A machine-learned model estimated all of the following values to approximate the stated functional; they are not calculations or measurements. Some random noise has been added.

Method: estimated r²SCAN+rVV10; property: film-substrate work of separation (including relaxation, with the impurity remaining on the surface where it is more stable); structure: the interface between Sn(100) and HfGeO4(001) containing 1.30 ML of F (remark: this method failed a lab check: a work of adhesion's change between two substrates); value: 0.4 J m⁻².
This section concerns P substituting for Ge at an interface site in the Sr5Ge3 (relaxed from COD 8101451)/Ge(110) stack (remark: an idealized interface), whose segregation energy (final minus initial energy as the dopant leaves the semiconductor interior for the best interface site) in estimated r2SCAN is about -1.46 eV.
For the binding energy E_b (isolated defects minus complex) for neutral pair from neutral constituents for Br on Ge's site next to Mn on Si's site in zinc-blende SiGe (F-43m, an ordered alloy), the estimated HSE06 value is about 2.2 eV.
Method: estimated HSE06; property: pairing energy (positive if bound) for neutral defects; structure: Sr at the Y position complexed with C at the O position in cubic Y2O3 (Ia-3, #206); value: 1.50 eV.
Q: What is the estimated HSE06 binding energy of the complex for neutral defects (positive if bound) for a vacancy of Te next to Pd on Zn's site in ZnTe (F-43m)? A: 0.88 eV.
When the (Ca_{Ge} + Cu_{i}) complex in α-Ge is treated with estimated HSE06, the binding energy Eb (positive = bound) for neutral defects is 2.5 eV.
Property: E_b for neutral defects (positive if bound); system: a Nb–Ag defect pair (Nb_Ge–Ag_Si) in zinc-blende Si0.5Ge0.5 (F-43m, ordered arrangement of the alloy atoms); estimated HSE06 value: 1.8 eV.
In the case of a defect pair of a vacant tin site and an interstitial silver atom (Va_Sn–Ag_i) in rutile tin dioxide, the E_bind (neutral defects, isolated defects minus complex) from estimated HSE06 is 8.0 eV.
Estimated r2SCAN predicts the segregation energy per atom (most stable interface position minus a position inside the semiconductor) for one Al atom in place of a host Ge atom sitting between the Na film and the Ge(111) surface (remark: an idealized interface) to be -0.37 eV.
Modelling an interstitial Co atom in the interfacial region of ZrC (rock salt)/Si(110) (remark: an idealized interface) with estimated r2SCAN, one finds that the segregation energy is -2.2 eV.
Based on estimated HSE06, the sequential binding energy (energy with which the preformed neutral cluster holds one further neutral interstitial) for interstitial Zn held at the dopant-decorated vacancy Si4V in diamond-cubic Ge is estimated at 5.0 eV.
[estimated HSE06] The binding energy E<sub>b</sub> (neutral defects, > 0 is attractive) for a Cu–vacancy defect pair (Cu<sub>Ti</sub>–V<sub>O</sub>) in antiferrodistortive TiSrO<sub>3</sub> is about 4.6 eV.
Q: What is the estimated HSE06 binding energy for neutral defects (positive means attraction) for the Fe_Ge–Au_i center in zincblende Si0.5Ge0.5 (ordered arrangement of the alloy atoms)? A: 1.22 eV.
In the estimated r²SCAN+rVV10 description of the Al(111)/B-ended AlB2(0001) interface after the addition of 8.6e14 atoms/cm² of C (remark: this method has passed no lab check, and failed one on pairs that react), the relaxed adhesion energy (work per area to split the interface, minimized over which surface keeps the impurity) is 1.43 J m⁻².
Our estimated HSE06 estimate of the binding energy (positive if they attract) (between neutral defects) for the As–Fe complex (As_{S}–Fe_{i}) in tungstenite (WS2) (P6_3/mmc, no. 194) is 1.6 eV.
What does estimated HSE06 give for the binding energy for neutral pair from neutral constituents (> 0 is attractive) of the cobalt-iron pair (Co_i–Fe_Cd) in zinc-blende cadmium telluride (F-43m)? 1.31 eV.
